Approximate values from a learned model for materials that may not exist (not simulated directly).

formula, symmetry, method, remark, result
Cu3Au(111) bonded to rock salt-type SrO(110), -, ML-r2SCAN+rVV10, this method failed a lab check, interface separation energy 1.3 J/m²
amorphous (Al2O3)0.439(SiO2)0.23(BaO)0.173(PbO)0.158, -, ML-r2SCAN+rVV10, a learned potential made the glass, volumetric mass density 4.0 g/cm3
LaGdO2Cl2, "P4mm, no. 99", ML-r2SCAN+rVV10, -, formation energy -3.5 eV atom⁻¹
Li6ScCd3O4F7, "Cm, no. 8", ML-r2SCAN+rVV10, -, bulk modulus K 89 GPa
HfTi2GeO8, "I-42m, no. 121", "ML-r2SCAN, quasi-harmonic to first order", -, average linear CTE at room temperature (r2SCAN) 6 ppm/°C
CdIn2S4, "R3m, no. 160", ML-hybrid DFT (HSE06), -, electronic dielectric constant 6.1
CdAgAsS3, "I-43m, no. 217", ML-DFT (r2SCAN), -, estimated energy gap 2.1 eV
Na2HgSi, "Pm-3n, no. 223", ML-DFT (r2SCAN), -, Drude plasma frequency 2.1 eV